{"compound": "diarsenic trisulfide (110) surface", "space_group": "Ia-3, No. 206", "method": "ML-r²SCAN+rVV10", "ionization potential (IP) [eV]": 5.80}